Surrogate-model predictions for materials that may not exist (not calculations)

Crystal  Theory  Remark  Volumetric mass density [g/cm³]
amorphous P52La48 oxynitride with 33% N  ML-r2SCAN+rVV10  a learned potential made the glass  4.81
amorphous Hf$_{0.95}$Mg$_{0.05}$O$_{0.799}$N$_{0.767}$  ML-r2SCAN+rVV10  a learned potential made the glass  9.90